## non-crystalline (Ta2O5)0.92(La2O3)0.08
ML-r2SCAN with HSE06's shift results
remark: a learned potential made the glass; this method failed a lab check
estimated E_Tauc: 4.69 eV

## amorphous Ge46Sb26Te22Se6
ML-r2SCAN with HSE06's shift results
remark: a learned potential made the glass; this method failed a lab check
estimated E_Tauc: 0.29 eV

## amorphous Ga14Te6Se80
ML-r2SCAN with HSE06's shift results
remark: a learned potential made the glass; this method failed a lab check
estimated E_Tauc: 1.21 eV

## amorphous Sc32Al31La20Cu17 oxynitride with 49% N
ML-r2SCAN with HSE06's shift results
remark: a learned potential made the glass; this method failed a lab check
estimated E_Tauc: 3.34 eV

## non-crystalline Si0.58Mg0.42O0.404N0.784
ML-r2SCAN with HSE06's shift results
remark: a learned potential made the glass; this method failed a lab check
estimated E_Tauc: 4.58 eV

## non-crystalline (TeO2)0.71(WO3)0.197(Bi2O3)0.093
ML-r2SCAN with HSE06's shift results
remark: a learned potential made the glass; this method failed a lab check
estimated E_Tauc: 3.58 eV

## non-crystalline Ag10Sb20Te70 (at.%)
ML-r2SCAN with HSE06's shift results
remark: a learned potential made the glass; this method failed a lab check
estimated E_Tauc: 0.43 eV

## amorphous Ge28Te38Se34
ML-r2SCAN with HSE06's shift results
remark: a learned potential made the glass; this method failed a lab check
estimated E_Tauc: 0.90 eV

## a-Al-Hf-Y-La-O-N (cation ratio Al:Hf:Y:La = 51:23:20:6, N/(N+O) = 0.24)
ML-r2SCAN with HSE06's shift results
remark: a learned potential made the glass; this method failed a lab check
estimated E_Tauc: 4.27 eV

## amorphous Ga77Sn23 oxide
ML-r2SCAN with HSE06's shift results
remark: a learned potential made the glass; this method failed a lab check
estimated E_Tauc: 2.88 eV

## non-crystalline Si0.6Al0.3Sr0.1O0.893N0.571
ML-r2SCAN with HSE06's shift results
remark: a learned potential made the glass; this method failed a lab check
estimated E_Tauc: 5.21 eV

## non-crystalline Si0.83Te0.1Ta0.07O0.873N0.774
ML-r2SCAN with HSE06's shift results
remark: a learned potential made the glass; this method failed a lab check
estimated E_Tauc: 3.66 eV

## amorphous Zn59W28Cr13 oxide
ML-r2SCAN with HSE06's shift results
remark: a learned potential made the glass; this method failed a lab check
estimated E_Tauc: 3.91 eV

## non-crystalline K4Te96
ML-r2SCAN with HSE06's shift results
remark: a learned potential made the glass; this method failed a lab check
estimated E_Tauc: 0.48 eV

## non-crystalline (Nb2O5)0.699(Ta2O5)0.071(MgO)0.124(SiO2)0.106
ML-r2SCAN with HSE06's shift results
remark: a learned potential made the glass; this method failed a lab check
estimated E_Tauc: 4.22 eV

## amorphous Hf57S24Sc19 oxide
ML-r2SCAN with HSE06's shift results
remark: a learned potential made the glass; this method failed a lab check
estimated E_Tauc: 5.60 eV

## non-crystalline (ZrO2)0.919(Lu2O3)0.081
ML-r2SCAN with HSE06's shift results
remark: a learned potential made the glass; this method failed a lab check
estimated E_Tauc: 5.10 eV

## non-crystalline (B2O3)0.474(P2O5)0.281(CaO)0.246
ML-r2SCAN with HSE06's shift results
remark: a learned potential made the glass; this method failed a lab check
estimated E_Tauc: 7.56 eV

## non-crystalline (CaO)0.71(B2O3)0.271(Al2O3)0.019
ML-r2SCAN with HSE06's shift results
remark: a learned potential made the glass; this method failed a lab check
estimated E_Tauc: 6.12 eV

## non-crystalline (ZrO2)0.47(GeO2)0.33(PbO)0.2
ML-r2SCAN with HSE06's shift results
remark: a learned potential made the glass; this method failed a lab check
estimated E_Tauc: 4.38 eV

## non-crystalline (B2O3)0.236(GeO2)0.473(Al2O3)0.115(SnO2)0.176
ML-r2SCAN with HSE06's shift results
remark: a learned potential made the glass; this method failed a lab check
estimated E_Tauc: 4.60 eV

## non-crystalline (Al2O3)0.429(HfO2)0.496(Ta2O5)0.075
ML-r2SCAN with HSE06's shift results
remark: a learned potential made the glass; this method failed a lab check
estimated E_Tauc: 5.21 eV

## non-crystalline Ge25Sb24P21S30
ML-r2SCAN with HSE06's shift results
remark: a learned potential made the glass; this method failed a lab check
estimated E_Tauc: 0.60 eV

## non-crystalline (Lu2O3)0.653(SnO2)0.215(SrO)0.132
ML-r2SCAN with HSE06's shift results
remark: a learned potential made the glass; this method failed a lab check
estimated E_Tauc: 4.20 eV